tetragonal zinc gallium selenide (I-4) by ML-r²SCAN -> mean κ_lat at 300 K with no phonon–isotope scattering (r2SCAN phonon BTE) 9 W m⁻¹ K⁻¹
tetragonal AsCsO3 (P-42_1c), temperature: 300 by ML-r²SCAN -> mean κ_lat at 300 K with no phonon–isotope scattering (r2SCAN phonon BTE) 0.6 W m⁻¹ K⁻¹